Machine-learning estimates

Calculations on magnesium oxide (001) with a copper(001) overlayer with ML-r²SCAN+rVV10 with HSE06 band edges yield an n-type Schottky barrier height of 3.48 eV.
With ML-r²SCAN+rVV10 with HSE06 band edges, we obtain for CuPd(110) on BaO(110) (rock salt structure) an n-type Schottky barrier height of 1.25 eV.
Calculations on corundum-type alumina(11−20) with a CuAu(101) overlayer with ML-r²SCAN+rVV10 with HSE06 band edges yield an n-type Schottky barrier height of 3.50 eV.
With ML-r²SCAN+rVV10 with HSE06 band edges, we obtain for scandium phosphate (100) with a lanthanum(111) overlayer an n-type Schottky barrier height of 1.34 eV.
Calculations on Sr-terminated strontium hafnate (010) with a tungsten(110) overlayer with ML-r²SCAN+rVV10 with HSE06 band edges yield an n-type Schottky barrier height of 1.61 eV.
With ML-r²SCAN+rVV10 with HSE06 band edges, we obtain for thorium dioxide (110) with a cadmium(0001) overlayer an n-type Schottky barrier height of 2.90 eV.
With ML-r²SCAN+rVV10 with HSE06 band edges, we obtain for magnesium carbonate (10−14) with a lead(111) overlayer an n-type Schottky barrier height of 2.42 eV.
Calculations on tin dioxide (101) with a tantalum(110) overlayer with ML-r²SCAN+rVV10 with HSE06 band edges yield an n-type Schottky barrier height of -0.31 eV.
Calculations on rutile-type germanium dioxide (110) with a niobium(110) overlayer with ML-r²SCAN+rVV10 with HSE06 band edges yield an n-type Schottky barrier height of 0.49 eV.
With ML-r²SCAN+rVV10 with HSE06 band edges, we obtain for lithium phosphate (110) with a nickel(001) overlayer an n-type Schottky barrier height of 4.45 eV.
Calculations on yttrium orthoaluminate (010) with an aluminum(001) overlayer with ML-r²SCAN+rVV10 with HSE06 band edges yield an n-type Schottky barrier height of 3.20 eV.
Calculations on barium tungstate (101) with a gallium(010) overlayer with ML-r²SCAN+rVV10 with HSE06 band edges yield an n-type Schottky barrier height of 2.83 eV.